formula  symmetry  system  method  specific surface energy [J/m^2]
(11-3)-oriented Ba6Sn7S20 surface  C2/c, #15  -  ML-r²SCAN+rVV10  0.54
(11-3)-oriented Zr5P surface  C2/m, #12  -  ML-r2SCAN  1.66
Mg2RhCu3  P63/mmc  (30-31) surface  ML-r2SCAN  1.51
(122)-oriented Ti3Bi13 surface  Amm2, #38  -  ML-r2SCAN  0.34
GaInO3  Pnma  (001) surface  ML-r²SCAN+U  1.21
(100)-oriented Sr3Al2P4 surface  C2/c, #15  -  ML-r²SCAN+rVV10  0.79
(11-1)-oriented strontium copper tungstate surface  C2/m, #12  -  ML-r2SCAN  0.95
(102)-oriented Pd12Pt3Zn surface  P4/mmm, #123  -  ML-r2SCAN  1.69
(001)-oriented ordered In0.5Ga0.5Mg surface  P-4m2, #115  -  ML-PBEsol  0.67
(321)-oriented Ta5Ga3 surface  I4/mcm, #140  -  ML-r2SCAN  2.53
(30-32)-oriented Fe3NiP2 surface  P-62m, #189  -  ML-PBEsol  2.28
(50-52)-oriented Sc4MgC2Te surface  P-6m2, #187  -  ML-r2SCAN  0.96
(122)-oriented Zr2Ni5Rh surface  Amm2, #38  -  ML-r2SCAN  2.28
(11-1)-oriented BaCa3Al3Ge3 surface  C2/m, #12  -  ML-PBEsol  0.77
(40-3)-oriented Pd8Si2Bi surface  C2/m, #12  -  ML-r2SCAN  1.26
(103)-oriented Hf7ZrO surface  I-4m2, #119  -  ML-r2SCAN  2.06
(111)-oriented ordered Hf0.5Zr1.5N surface  Amm2, #38  -  ML-PBEsol  2.21
(111)-oriented BaLaAl4Cu6 surface  Cmmm, #65  -  ML-r2SCAN  1.08
(110)-oriented Na2BeS2 surface  Ibam, #72  -  ML-r2SCAN  0.43
(0001)-oriented Nb3FeP4Pd4 surface  P-31m, #162  -  ML-r2SCAN  1.18
(001)-oriented Sr3Rh2 surface  I4/mcm, #140  -  ML-r2SCAN  0.49
(21-3)-oriented MgAu3Mn surface  P21/c, #14  -  ML-r2SCAN  1.02
Pt4CuSb3  P1  (1-10) surface  ML-r2SCAN  0.75
(110)-oriented RbNbOI4 surface  C2, #5  -  ML-r2SCAN  0.07
Ca3V2O8  R-3m  (10-11) surface  ML-r²SCAN+rVV10  0.95
(001)-oriented Rh3ZnAl4 surface  P4/mmm, #123  -  ML-r2SCAN  1.30
(100)-oriented phosphorus pentoxide surface  P-1, #2  -  ML-r²SCAN+D4  0.34
(10-11)-oriented BaTi(PO4)2 surface  P-3m1, #164  -  ML-r2SCAN  0.76
CaEu3O6  P2/m  (10-1) surface  ML-r2SCAN  0.86
(10-1)-oriented LSO surface  P21/c, #14  -  ML-r2SCAN  0.99
(001)-oriented Ni2Sb2O7 surface  Imma, #74  -  ML-r2SCAN  1.38
(10-17)-oriented BaPtH6 surface  R-3m, #166  -  ML-r2SCAN  0.27